Machine-learning estimates, not calculations

WS2(0001) (P6_3/mmc) covered by Fe3C(110) (Pnma) | ML-predicted r2SCAN+rVV10 (remark: this method failed a lab check: work of separation) | W_sep: 0.75 J m⁻²
R-3m PtCoO2(0001) on Fm-3m InTe(111) | ML-predicted r2SCAN+rVV10 | W_sep: 3.06 J m⁻²
MgBr2(0001) (P-3m1) covered by CoPt(100) (P4/mmm) | ML-predicted r2SCAN+rVV10 (remark: this method failed a lab check: work of separation) | W_sep: 0.4 J m⁻²
Co(0001)/WC-ended ζ-Fe2N-type W2C(110) interface | ML-predicted r2SCAN+rVV10 (remark: this method has passed no lab check, and failed one on pairs that react) | W_sep: 4.29 J m⁻²
RbYS2(10-14) (R-3m) covered by BaCl2(001) (Pnma) | ML-predicted r2SCAN+rVV10 | W_sep: 0.46 J m⁻²
Pnma NiSi(111) on Cmce P(010) | ML-predicted r2SCAN+rVV10 (remark: this method failed a lab check: work of separation) | W_sep: 1.66 J m⁻²
InGaAs2(112) (P-4m2) [zincblende (110)] covered by W(110) (Pm-3n) | ML-predicted r2SCAN+rVV10 (remark: this method failed a lab check: work of separation) | W_sep: 2.88 J m⁻²
Li2Te(110) (Fm-3m) covered by Zr5Ge3(10-10) (P6_3/mcm) | ML-predicted r2SCAN+rVV10 (remark: this method failed a lab check: work of separation) | W_sep: 1.43 J m⁻²